Machine-learning estimates, not calculations

ML-predicted r2SCAN+rVV10 run on Zr3Te (110) grown on Al (110) finished: work of separation (WoS) = 3.9 J m⁻²
ML-predicted r2SCAN+rVV10 run on Y2BiO2 (103) grown on Cu (110) finished: work of separation (WoS) = 1.6 J m⁻²
ML-predicted r2SCAN+rVV10 run on Cu2SnTe3 (010) grown on W5Si3 (101) finished: work of separation (WoS) = 2.02 J m⁻²
ML-predicted r2SCAN+rVV10 run on BiInO3 (010) grown on BaZrO3 (110) finished: work of separation (WoS) = 2.58 J m⁻²
ML-predicted r2SCAN+rVV10 run on NbBO4 (100) grown on Ba4Ta2O9 (0001) finished: work of separation (WoS) = 0.59 J m⁻²
ML-predicted r2SCAN+rVV10 run on P63/mcm Hf5Ge3(0001) on Fm-3m Co2FeAl(111) finished: work of separation (WoS) = 4.29 J m⁻²
ML-predicted r2SCAN+rVV10 run on ZrN (100) grown on Si (111) (remark: this method failed a lab check: work of separation) finished: work of separation (WoS) = 2.25 J m⁻²
ML-predicted r2SCAN+rVV10 run on V3S (101) grown on SrSn (010) finished: work of separation (WoS) = 1.27 J m⁻²
ML-predicted r2SCAN+rVV10 run on HfIr3 (110) grown on Bi2In4S9 (100) (remark: this method failed a lab check: work of separation) finished: work of separation (WoS) = 1.88 J m⁻²
ML-predicted r2SCAN+rVV10 run on PrMg2 (111) grown on LuRh2 (111) finished: work of separation (WoS) = 3.47 J m⁻²
ML-predicted r2SCAN+rVV10 run on Ir (001) bonded to Mo2N (100) (remark: this method has passed no lab check, and failed one on pairs that react) finished: interfacial cleavage energy = 4.75 J m⁻²
ML-predicted r2SCAN+rVV10 run on NiAl(110) on HfSiO4(100) (zircon structure) (remark: this method failed a lab check: a work of adhesion's change between two substrates) finished: interfacial cleavage energy = 0.82 J m⁻²